Wherever a method is named below, the value is a machine-learned estimate of what it would give, not a calculation or measurement. Some random noise has been added.

In the case of substitutional Se on the Si site with F substituting for Si as its nearest neighbour in SiGe, ordered as zinc blende (the real alloy is random), the pair binding strength (energy by which the neutral pair lies below its separate neutral constituents) from ML-estimated HSE06 is about 1.32 eV.
Our ML-estimated HSE06 estimate of the binding energy (cost of moving the two defects far apart, all species neutral) for a pair of adjacent defects in SiGe comprising Br substituting for Si and the Be-on-Si substitution is 1.9 eV.
Within ML-estimated HSE06, the neutral-state binding energy for SiGe, ordered as zinc blende (the real alloy is random) containing the S_i defect and substitutional Mn on the Ge site as nearest neighbours comes to about 1.55 eV.
In the ML-estimated HSE06 description of a defect pair in Si (Fd-3m) with substitutional Ge next to one Mo atom in an interstitial position, the defect-pair binding energy (all species neutral, positive for attraction) is about -0.23 eV.
With the ML-estimated HSE06 functional, the pair binding energy (neutral charge states, negative if unbound) for Te occupying one Si site paired with substitutional Ta at nearest-neighbour distance in silicon works out to 1.4 eV.
For an extra C atom between lattice sites directly beside one Ru atom in place of a host Si atom in SiGe, ordered as zinc blende (the real alloy is random), the pair stabilization energy (energy saved by combining two neutral defects into a neutral complex) expected from ML-estimated HSE06 is 1.6 eV.
The value we adopt for the ML-estimated HSE06 interstitial trapping energy (energy before capture minus energy after, neutral charge states throughout) of W at an interstitial site bound to the dopant-decorated vacancy CV in Si (Fd-3m) is about 4.0 eV.
We consider an extra N atom between lattice sites as a nearest neighbour of substitutional Ru on the Si site in SiGe, for which the ML-estimated HSE06 binding energy (separated minus paired, all defects neutral) is 0.86 eV.
